Calculated results with some random noise added

approximate DFT-HSE06 predicts that substitutional Sc on the Hf site adjacent to substitutional N on the O site in baddeleyite-type HfO₂ (remark: N_O–Sc_Hf(+3) has rearranged away from the named sites) has a binding energy (positive if they attract) (N_O(+4) + Sc_Hf(-1) → N_O–Sc_Hf(+3)) of 1.85 eV.

approximate DFT-HSE06 gives substitutional Si on the Zr site adjacent to substitutional F on the O site in monoclinic ZrO₂ a binding energy (positive if they attract) (between neutral defects) of 0.47 eV.